Surrogate-model predictions

cubic NiAlCr$_4$S$_8$ (space group F-43m), T/K = 300; ML-DFT (r2SCAN); tunnelling percent of conductivity 1.4
monoclinic LaCo$_3$O$_6$ (space group C2/m), T/K = 300; ML-r2SCAN+U; tunnelling percent of conductivity 1.0
monoclinic Rb$_4$IrO$_4$ (space group C2/m), T/K = 300; ML-DFT (r2SCAN); tunnelling percent of conductivity 15.0
tetragonal MgZnSe$_2$ (space group P-4m2), T/K = 300; ML-DFT (r2SCAN); tunnelling percent of conductivity 0.6
monoclinic AlAsO$_4$ (aluminium arsenate) (space group P2$_1$/c), T/K = 300; ML-r2SCAN+U; tunnelling percent of conductivity 2.3
trigonal BiMnFeO$_6$ (space group P-31c), T/K = 300; ML-r2SCAN+U; tunnelling percent of conductivity 4.8
tetragonal CrZnIrO$_4$ (space group I4cm), T/K = 300; ML-r2SCAN+U; tunnelling percent of conductivity 0.6
monoclinic AgRuZnF$_6$ (space group C2/c), T/K = 300; ML-DFT (r2SCAN); tunnelling percent of conductivity 28.9
Li2Mg2ZnCuF12 (space group P-1), at 300 K; ML-DFT (r2SCAN); tunnelling percent of conductivity 18.7
tetragonal TiGe$_2$N$_4$ (space group P4$_1$22), T/K = 300; ML-DFT (r2SCAN); tunnelling percent of conductivity 3.0
orthorhombic Ba$_3$Sn$_2$O$_7$ (space group Fmm2), T/K = 300; ML-DFT (r2SCAN); tunnelling percent of conductivity 7.7
monoclinic Sr$_2$Nb$_2$O$_7$ (strontium pyroniobate) (space group C2/m), T/K = 300; ML-DFT (r2SCAN); tunnelling percent of conductivity 9.4
orthorhombic KZnSbPd$_2$F$_{10}$ (space group Pmn2$_1$), T/K = 300; ML-DFT (r2SCAN); tunnelling percent of conductivity 47.0
monoclinic InGaPbF$_6$ (space group C2), T/K = 300; ML-r2SCAN+U; tunnelling percent of conductivity 40.6
orthorhombic Cu$_5$InO$_4$ (space group I222), T/K = 300; ML-DFT (r2SCAN); tunnelling percent of conductivity 7.0
triclinic C$_{22}$H$_{25}$NO$_5$S (space group P1), T/K = 300; ML-DFT (r2SCAN); tunnelling percent of conductivity 24.5
tetragonal CuCo$_2$InS$_4$ (space group I-42m), T/K = 300; ML-DFT (r2SCAN); tunnelling percent of conductivity 0.9
orthorhombic Rb$_2$PdAs$_2$ (space group Cmcm), T/K = 300; ML-r2SCAN+rVV10; tunnelling percent of conductivity 12.2
monoclinic Mg$_3$Al$_9$SiGe$_3$N$_{16}$ (space group P2$_1$), T/K = 300; ML-DFT (r2SCAN); tunnelling percent of conductivity 1.2
Fe4AlGeO8 (space group Cm), at 300 K; ML-DFT (r2SCAN); tunnelling percent of conductivity 4.1
Cs6AlAs3 (space group P21/m), at 300 K; ML-r2SCAN+rVV10; tunnelling percent of conductivity 28.7
monoclinic Rb$_2$BaMg$_3$H$_4$O$_3$ (space group C2/c), T/K = 300; ML-DFT (r2SCAN); tunnelling percent of conductivity 13.1
Tb2Sn2O5S2 (space group I4/mmm), at 300 K; ML-DFT (r2SCAN); tunnelling percent of conductivity 3.2
tetragonal AgOF (space group P4$_1$2$_1$2), T/K = 300; ML-r2SCAN+U; tunnelling percent of conductivity 20.7